Estimated by a model fitted to DFT

Rh (111) on top of ZnSe (111)B by ML-predicted r²SCAN+rVV10 (remark: this method failed a lab check: work of separation) → work of separation 1.99 J/m²
Im-3m Fe(110) on R-3c InBO3(10-14) by ML-predicted r²SCAN+rVV10 (remark: this method failed a lab check: work of separation) → work of separation 1.61 J/m²
WC (10-10) on top of Ba<sub>2</sub>ZnBi<sub>2</sub> (010) by ML-predicted r²SCAN+rVV10 (remark: this method failed a lab check: work of separation) → work of separation 1.26 J/m²
Ti (0001) on top of InGaP<sub>2</sub> (001) [zincblende (100)] by ML-predicted r²SCAN+rVV10 (remark: this method failed a lab check: work of separation) → work of separation 3.35 J/m²